Predictions of a model fitted to DFT for possibly hypothetical materials:

Calculations on Ti2H3NaN4 (P21/c) with ML-r2SCAN+rVV10 shifted to the HSE06 gap yield a long-wavelength refractive-index anisotropy of 0.28.